Estimates, from a fitted model

# ML-estimated enthalpy of formation [eV/atom]; ML-estimated average atomic volume [Å³]; ML-estimated characteristic Debye temperature [K]; ML-estimated highest phonon frequency [THz]
Cs$_{2}$CeKCl$_{6}$ (Fm-3m, No. 225): -2.5, 36.3, 167, 7.6
Na$_{3}$TlF$_{6}$: -2.6, 13.86, 294, 15
Ti$_{2}$AlN$_{3}$Br$_{2}$: -1.5, 16.98, 347, 27
RbAgF$_{2}$: -2.0, 18.93, 194, 8.3
Fe$_{1.023}$Sb$_{0.53}$Sn$_{0.47}$: -0.06, 17.74, 271, 7.5
C$_{2}$MnMg: -0.05, 9.95, 674, 26
Yb3Lu5Zn3Ag2: -0.31, 25.2, 179, 5.1
As$_{2}$Se$_{5}$: -0.08, 27.0, 159, 9.0
TiNi$_{5}$: -0.30, 11.60, 445, 9.9
Rh$_{3}$In$_{14}$: -0.27, 22.5, 199, 6.0
Ga$_{2}$La$_{3}$: -0.56, 29.7, 190, 4.9
Cs3Na(WO4)2: -2.3, 20.5, 200, 28
RbZnBr$_{3}$: -1.6, 32.6, 132, 6.9
LaRuBr$_{6}$: -1.3, 30.1, 143, 7.7
HfSiNi$_{2}$: -0.75, 13.39, 353, 10.0
MgSeO$_{4}$: -1.7, 12.03, 482, 29